Machine-learning estimates for possibly hypothetical materials (not first-principles results).

Calculations on ordered Zr$_{0.75}$Ti$_{0.25}$W$_{2}$O$_{8}$ (space group C2) with ML-DFT (r2SCAN) yield an ε$_{∞}$ (r2SCAN) of 4.12.

Calculations on InSbS3 (space group R3m) with ML-HSEsol yield a high-frequency relative permittivity of 10.1.

Calculations on NaAsP₂O₇ (space group P1, No. 1) with ML-r²SCANh yield a high-frequency relative permittivity of 2.68.

Calculations on Cs$_{3}$Sr$_{4}$V$_{15}$O$_{36}$F$_{14}$ (space group I-43m) with ML-DFT (r2SCAN) yield an ε$_{∞}$ (r2SCAN) of 3.01.